Machine-learning estimates, not calculations

ZnPtF6(01-12) (R-3)/Nb2O5(100) (C2/c) stack / ML-estimated r2SCAN+rVV10 / work of separation (WoS): 0.72 J/m2
MgCu2(111) (Fd-3m)/Ho(10-11) (P63/mmc) stack / ML-estimated r2SCAN+rVV10 / work of separation (WoS): 3.1 J/m2
NbAs(103) (I41md)/Rb2ZnCl4(001) (Pnma) stack / ML-estimated r2SCAN+rVV10 (remark: this method failed a lab check: work of separation) / work of separation (WoS): 0.36 J/m2
TiSi(110) (Pnma)/LaMg2(110) (Fd-3m) stack / ML-estimated r2SCAN+rVV10 / work of separation (WoS): 2.33 J/m2
Sr(001)/YF3(111) interface / ML-estimated r2SCAN+rVV10 (remark: this method failed a lab check: a work of adhesion's change between two substrates) / interfacial cleavage energy: 0.76 J/m2
Sb2Te2Se(0001) (R-3m)/Cs2HgO2(101) (I4/mmm) stack / ML-estimated r2SCAN+rVV10 / work of separation (WoS): 0.21 J/m2
Fm-3m TbTe(100) on Pnma PtSi(100) / ML-estimated r2SCAN+rVV10 / work of separation (WoS): 1.79 J/m2
Bi2Ir2O7(111) (Fd-3m)/MoTe2(0001) (P63/mmc) stack / ML-estimated r2SCAN+rVV10 (remark: this method failed a lab check: work of separation) / work of separation (WoS): 0.66 J/m2
IrGe4(0001) (P3121)/YRh2(110) (Fd-3m) stack / ML-estimated r2SCAN+rVV10 / work of separation (WoS): 3.54 J/m2
CoGe2(111) (Cmce)/LiPb(10-11) (R-3m) stack / ML-estimated r2SCAN+rVV10 / work of separation (WoS): 1.38 J/m2
ZrB12(100) (Fm-3m)/ZnS(110) (F-43m) stack / ML-estimated r2SCAN+rVV10 (remark: this method failed a lab check: work of separation) / work of separation (WoS): 1.15 J/m2
Fm-3m Li2S(110) on Pnnm RuP2(101) / ML-estimated r2SCAN+rVV10 / work of separation (WoS): 0.92 J/m2